Learned estimates of DFT results for real and hypothetical materials (not simulated directly)

ML-r2SCAN meta-GGA run on orthorhombic ScAgInPd (No. 47) finished: shear modulus G = 36.2 GPa
ML-r2SCAN meta-GGA run on monoclinic PrPt8P2 (No. 12) finished: shear modulus G = 54 GPa
ML-r2SCAN meta-GGA run on tetragonal Ni2Ge5 (No. 129) finished: shear modulus G = 40.1 GPa
ML-r²SCAN+U run on Sr2Pb2GeTiN6 (Pmc21) finished: shear modulus G = 43.4 GPa